Estimates for ideal, clean interfaces

* Cu(001) on ZrSi2(001) (C49 structure): surrogate r2SCAN+rVV10 (remark: this method has passed no lab check, and failed one on pairs that react) work of separation W_sep 2.98 J m-2
* Hf3Te2(001) grown on AgYTe2(001): surrogate r2SCAN+rVV10 (remark: this method failed a lab check: work of separation) work of separation W_sep 0.34 J m-2